amorphous Ge30Si22Sb48 (at.%) | ML-r2SCAN (remark: a learned potential made the glass) | low-frequency dielectric constant 25.3
amorphous Si22S78 (at.%) | ML-r²SCAN+rVV10 (remark: a learned potential made the glass) | ΔE_form -0.40 eV atom⁻¹
Na0.5Ag0.5NbO3/K0.5Ag0.5SbO3 on KTaO3(001) | an ML model of a dielectric-dependent hybrid + spin-orbit coupling (remark: this method failed a lab check) | CBO (second layer − the first layer) -1.61 eV
rhombohedral Cu5Lu3O13Sr (space group R-3, no. 148) | ML-HSE06 | estimated E_gap 2.00 eV
NiOs2 (space group P-3m1), (10-12) surface | ML-r2SCAN | surface formation energy 2.75 J/m^2
trigonal Mn2O6Y(10-11) (space group P-31m, no. 162) | ML-RPBE | DFT (RPBE) adsorption energy for Cl* 0.31 eV
InTe(111) (Fm-3m)/ZnS(111)A (F-43m) interface | ML-r²SCAN+rVV10 with HSE06 band edges (remark: this method failed a lab check) | n-type Schottky barrier 1.68 eV
pirquitasite (AZTS) (space group I-4, no. 82), Fe replacing Sn, at the defect's most favorable μ limit | ML-r²SCAN with HSE06 band edges (remark: further charges may be stable) | defect formation energy at mid-gap 0.74 eV